ML estimates for known or invented materials

A vacant silver site (Va_{Ag}) in CaAg₂Te₂ in P3̄m1 (at the defect's most favorable μ limit) was studied in ML-r²SCAN with HSE06 band edges (remark: further charges may be stable), where its formation energy with Fermi level in mid gap equals -0.32 eV.
Within ML-r2SCAN, the (100) surface plane of Sr₂Mg₂Hf₃ZrO₁₂ in P4₁ is found to have an ionization energy of 5.18 eV.
Within ML-r2SCAN, CsRb₂Ca₂F₇ in I4/mmm is found to have a hole mass of 9.6 m_e.
the TiSi₂(001) [Cmcm]/trigonal GeO₂(101̄1) interface was studied in ML-r²SCAN+rVV10 with HSE06 band edges (remark: this method failed a lab check), where its electron barrier equals 0.61 eV.
GaAs0.1875P0.8125/In0.125Al0.5Ga0.375As on GaAs(110) was studied in ML-HSE06 + SOC (remark: this method failed a lab check), where its electron barrier from the first layer into the second equals 0.14 eV.
The (041) surface plane of ThHf₂N₄ in Cmcm was studied in ML-r2SCAN, where its ionization energy equals 4.41 eV.
amorphous SiO₂/HfO₂ with a mixed-oxide dipole layer (50% Nb, 50% La) was studied in ML-r2SCAN (remark: a learned potential made the glass; this method failed a lab check; the HfO2 is largely crystalline), where its threshold shift equals -0.374 V.
non-crystalline (SiO₂)₀.₃₅(ZnO)₀.₃₃(GeO₂)₀.₃₂ was studied in ML-r²SCAN+rVV10 (remark: a learned potential made the glass), where its density equals 3.71 g/cm³.
monolayer MoSe2 on Td-WTe2 was studied in ML-r²SCAN+rVV10, where its unrelaxed work of separation equals 0.27 J/m².
Fe3Sn6Sb in Pmm2 was studied in ML-r2SCAN, where its plasma frequency equals 2.63 eV.
PrLaMo₂N₆ in Pc was studied in ML-r²SCANh, where its static dielectric constant equals 55.5.
LuZnAsO in Pbcm was studied in ML-r²SCAN+rVV10, where its predicted band gap equals 1.18 eV.